Surrogate-model predictions for known or invented materials (not simulated directly):

With ML-DFT-r2SCAN, we obtain for Sc₂LaAl (space group Pnma, #62) a 550 nm reflectance of 58.1 %.